Estimated by a model fitted to DFT

beta-gallium oxide (C2/m, #12), molybdenum–chlorine complex (Mo$_{Ga}$–Cl$_{O}$)
functional: surrogate HSE06 hybrid DFT
complex binding energy for Cl$_{O}^{1+}$ + Mo$_{Ga}^{3+}$ → (Cl$_{O}$-Mo$_{Ga}$)$^{4+}$ (positive if bound): -1.36 eV

zincblende zinc sulfide, molybdenum hopping between interstitial positions, q=+3
functional: ML-estimated r2SCAN meta-GGA
migration barrier: 1.34 eV

magnesium oxide (MgO), germanium–bromine complex (Ge$_{Mg}$–Br$_{O}$)
functional: surrogate HSE06 hybrid DFT
complex binding energy for Br$_{O}^{1+}$ + Ge$_{Mg}^{0}$ → (Br$_{O}$-Ge$_{Mg}$)$^{1+}$ (positive if bound): 0.59 eV

4H-silicon carbide, copper–silver complex (Cu$_{C}$–Ag$_{C}$)
functional: estimated HSE06 hybrid DFT
complex binding energy for Ag$_{C}^{0}$ + Cu$_{C}^{0}$ → (Ag$_{C}$-Cu$_{C}$)$^{0}$ (positive if bound): 1.79 eV